Estimates for ideal, clean interfaces

When In(101) on ilmenite-type ZnTiO3(10−14) is calculated with ML-r²SCAN+rVV10 (remark: this method failed a lab check: a work of adhesion's change between two substrates), the separation work is 0.59 J/m^2. We ran ML-r²SCAN+rVV10 on I4/mmm Ca4P2O(110) on R-3 CaSnO3(01-12) and found that its ideal work of separation (W_sep) is 1.12 J/m^2. When a cubic BaMoO3(100)/orthorhombic SrSnO3(010) stack is calculated with ML-r²SCAN+rVV10 (remark: this method failed a lab check: work of separation), the ideal work of separation (W_sep) is 2.99 J/m^2. We ran ML-r²SCAN+rVV10 on C2/m SrBi2O4(100) on Pm-3m Ca3BiN(110) and found that its ideal work of separation (W_sep) is 0.58 J/m^2. When a cubic Fe4N(100)/rhombohedral AlF3(11-20) stack is calculated with ML-r²SCAN+rVV10 (remark: this method failed a lab check: work of separation), the ideal work of separation (W_sep) is 0.93 J/m^2. When a monoclinic TaAs2(20-1)/hexagonal ScB2(11-20) stack is calculated with ML-r²SCAN+rVV10, the ideal work of separation (W_sep) is 2.38 J/m^2. We ran ML-r²SCAN+rVV10 on a L12 NbIr3(110)/L10 NbIr(101) stack and found that its ideal work of separation (W_sep) is 5.06 J/m^2. When a hexagonal Zr5Si3(10-10)/orthorhombic HfSi2(021) stack is calculated with ML-r²SCAN+rVV10, the ideal work of separation (W_sep) is 3.36 J/m^2. We ran ML-r²SCAN+rVV10 on a trigonal ZrTe2(0001)/rhombohedral Tl2O(0001) stack (remark: this method failed a lab check: work of separation) and found that its ideal work of separation (W_sep) is 0.33 J/m^2. When a rock-salt LiF(100)/rhombohedral MgAl2Se4(0001) stack is calculated with ML-r²SCAN+rVV10, the ideal work of separation (W_sep) is 0.22 J/m^2. When Fm-3m LaSe(100) on I-42d ZnGeP2(110) is calculated with ML-r²SCAN+rVV10 (remark: this method failed a lab check: work of separation), the ideal work of separation (W_sep) is 1.54 J/m^2. We ran ML-r²SCAN+rVV10 on Cmce Ga(100) on Fm-3m Al(111) and found that its ideal work of separation (W_sep) is 1.42 J/m^2. We ran ML-r²SCAN+rVV10 on Pca21 ZrO2(110) on P4mm PbTiO3(100) and found that its ideal work of separation (W_sep) is 1.91 J/m^2. When a rock-salt LuN(100)/cubic C(110) stack is calculated with ML-r²SCAN+rVV10, the ideal work of separation (W_sep) is 1.8 J/m^2. When a cubic YB6(110)/cubic BaSnO3(110) stack is calculated with ML-r²SCAN+rVV10 (remark: this method failed a lab check: work of separation), the ideal work of separation (W_sep) is 2.42 J/m^2. We ran ML-r²SCAN+rVV10 on an A-type Nd2O3(0001)/wurtz-stannite Cu2HgSiSe4(010) stack and found that its ideal work of separation (W_sep) is 0.73 J/m^2. We ran ML-r²SCAN+rVV10 on a trigonal Ta2C(01-11)/hcp Er(10-10) stack and found that its ideal work of separation (W_sep) is 3.09 J/m^2. We ran ML-r²SCAN+rVV10 on an orthorhombic ZrSi(001)/hexagonal BaAg5(0001) stack and found that its ideal work of separation (W_sep) is 2 J/m^2. When Pm-3m CoGa(110) on P4/mmm TiAlN2(001) [rock salt (100)] is calculated with ML-r²SCAN+rVV10, the ideal work of separation (W_sep) is 2.61 J/m^2. We ran ML-r²SCAN+rVV10 on a cubic MgPd(100)/SiC(100) (F-43m) stack (remark: this method failed a lab check: work of separation) and found that its ideal work of separation (W_sep) is 4.45 J/m^2. We ran ML-r²SCAN+rVV10 on a cubic NaCl(100)/hexagonal BaAgSb(11-20) stack and found that its ideal work of separation (W_sep) is 0.36 J/m^2. When a hexagonal Ru(0001)/tetragonal Ti2N(210) stack is calculated with ML-r²SCAN+rVV10, the ideal work of separation (W_sep) is 4.72 J/m^2. We ran ML-r²SCAN+rVV10 on Nb(110) on MnP-type PtSi(111) (remark: this method has passed no lab check, and failed one on pairs that react) and found that its separation work is 3.85 J/m^2. We ran ML-r²SCAN+rVV10 on a hexagonal Pm(0001)/hexagonal ZrB2(10-11) stack and found that its ideal work of separation (W_sep) is 2.88 J/m^2. We ran ML-r²SCAN+rVV10 on a C15 NdPt2(111)/rhombohedral Bi2Se3(0001) stack (remark: this method failed a lab check: work of separation) and found that its ideal work of separation (W_sep) is 1.88 J/m^2. We ran ML-r²SCAN+rVV10 on a CsCl-type SmRh(100)/tetragonal AgAlSe2(101) stack (remark: this method failed a lab check: work of separation) and found that its ideal work of separation (W_sep) is 2.2 J/m^2. We ran ML-r²SCAN+rVV10 on Hf(0001) on C(001) (diamond type) (remark: this method failed its lab check) and found that its separation work is 4.61 J/m^2. We ran ML-r²SCAN+rVV10 on a cubic LaPd3(111)/orthorhombic Ag3Sn(100) stack and found that its ideal work of separation (W_sep) is 2.33 J/m^2. When a cubic ZnS(100)/cubic MnSe(100) stack is calculated with ML-r²SCAN+rVV10, the ideal work of separation (W_sep) is 0.98 J/m^2. When a β-Mn-type Mo3Al2C(110)/hexagonal Tc(10-11) stack is calculated with ML-r²SCAN+rVV10, the ideal work of separation (W_sep) is 4.73 J/m^2. When Pm-3m NbIr3(110) on Fm-3m Co2MnSi(110) is calculated with ML-r²SCAN+rVV10, the ideal work of separation (W_sep) is 5.17 J/m^2. We ran ML-r²SCAN+rVV10 on a trigonal Ta2C(0001)/tetragonal TiAlN2(001) [rock salt (100)] stack and found that its ideal work of separation (W_sep) is 3.04 J/m^2.